Neural-network predictions for possibly hypothetical materials.

- a-Zn26.3Si9.3W4.9O59.5: ML-DFT (r2SCAN) (remark: a learned potential made the glass) static relative permittivity ε_r 10.4
- film of a-Si0.8Ti0.2O2 on GaAs: ML-r²SCAN with hybrid band edges (remark: a learned potential made the glass; this method failed a lab check) ΔE_c (Si0.8Ti0.2O2 relative to GaAs) 2.29 eV
- amorphous Hf0.7Ta0.3O2.15 on SiGe: ML-r²SCAN with hybrid band edges (remark: a learned potential made the glass; this method failed a lab check) ΔE_c (Hf0.7Ta0.3O2.15 relative to SiGe) 1.59 eV
- a-Si24.4Sn12.6O40.9N22: ML-r²SCAN with HSE06's shift (remark: a learned potential made the glass; this method failed a lab check) estimated optical band gap (Tauc) 3.52 eV